formula	symmetry	system	theory	remark	result
non-crystalline (B$_2$O$_3$)$_{0.616}$(P$_2$O$_5$)$_{0.17}$(SiO$_2$)$_{0.214}$	-	-	ML-r2SCAN	a learned potential made the glass	static dielectric constant 3.88
CdSe(000-1) with a ScGa$_3$ overlayer	-	-	ML-r2SCAN	-	interfacial energy -0.48 J/m²
non-crystalline Si$_{64}$N$_{20}$H$_{16}$ (at.%, density 2.318 g/cm³)	-	-	ML-r2SCAN	a learned potential made the glass	static dielectric constant 12.8
Ta$_3$La/a-HfO$_2$ interface	-	-	ML-r2SCAN	a learned potential made the glass; this method failed a lab check	effective gate work function φ$_m$,eff 3.32 eV
1L-h-BN supported on MoSi$_2$(110)	-	-	ML-r2SCAN+rVV10 with HSE06 band edges	this method failed a lab check	n-type SBH 2.61 eV
non-crystalline Si$_{0.82}$Ta$_{0.18}$O$_{1.849}$N$_{0.161}$	-	-	ML-r2SCAN+rVV10	a learned potential made the glass	density 3.34 g/cm³
non-crystalline Ge$_{31}$Te$_{40}$Se$_{29}$	-	-	ML-r2SCAN+rVV10	a learned potential made the glass	formation energy -0.05 eV per atom
β-Al$_{1.25}$In$_{0.5}$Ga$_{0.25}$O$_3$/β-Ga$_2$O$_3$ heterojunction, coherently strained to (010)-oriented β-Al$_{0.5}$Ga$_{1.5}$O$_3$	-	-	an ML model of a dielectric-dependent hybrid + SOC	this method failed a lab check	barrier height for electrons going from β-Al$_{1.25}$In$_{0.5}$Ga$_{0.25}$O$_3$ to β-Ga$_2$O$_3$ -0.36 eV
Li2NaPO4	Pnma	-	ML-r2SCAN	-	ε(0) 5.72
Lu$_4$TeSO$_9$	#82	-	ML-r2SCAN	-	high-frequency dielectric constant ε$_∞$ (r2SCAN) 4.29
In0.5625Ga0.4375As/Cd0.375Mg0.625S0.3125Se0.6875 on InP(001)	-	-	ML-HSE06 + SOC	this method failed a lab check	barrier height for electrons going from In$_{0.5625}$Ga$_{0.4375}$As to Cd$_{0.375}$Mg$_{0.625}$S$_{0.3125}$Se$_{0.6875}$ 0.63 eV
(110)-oriented K$_2$Nb$_2$Mo$_2$NCl$_5$O$_8$ surface	#6	from the bulk band edges	ML-HSE06	-	VBM depth below vacuum 8.06 eV
Hf$_{12}$MgO$_7$	#148	-	ML-r2SCAN	-	modulus of elasticity in shear 96 GPa
ZrHSeCl	#160	-	ML-r2SCAN+rVV10	-	m$_e$* 1.09 m₀
InGaP$_2$(001) with a ScAg$_4$ overlayer	-	-	ML-r2SCAN	-	interfacial energy 0.04 J/m²
non-crystalline Ge$_{28}$Si$_{20}$Se$_{52}$	-	-	ML-r2SCAN+D3	a learned potential made the glass	estimated band gap (tail states excluded) 1.67 eV
K$_2$NaZrSeBrF$_4$	#107	-	ML-r2SCAN	-	modulus of elasticity in shear 12.6 GPa
Ba17Tb	Cmmm	-	ML-r2SCAN	-	unscreened plasma frequency 1.33 eV
Ca$_5$P$_3$O$_{12}$F(0001) [P6$_3$/m] with an IrSi(101) [Pnma] overlayer	-	-	ML-r2SCAN+rVV10 with HSE06 band edges	this method failed a lab check	n-type SBH 3.74 eV
Ge(001) with a TaB$_2$ overlayer	-	-	ML-r2SCAN with HSE06 band edges	this method failed a lab check	n-type SBH 0.59 eV
ThBe2CN4	P63/mmc	(10-11) surface	ML-r2SCAN	-	VBM depth below vacuum 4.53 eV
non-crystalline Ge$_{15}$Si$_{14}$Se$_{71}$	-	-	ML-r2SCAN+D3	a learned potential made the glass	formation energy -0.24 eV per atom
LaVSeO$_3$	#194	-	ML-r2SCAN+rVV10	-	modulus of elasticity in shear 35.1 GPa
In$_2$Hg$_3$BTe$_{16}$Mo$_6$	#166	-	ML-r2SCAN, with PBEsol+U's ε∞	-	ε(0) 17.3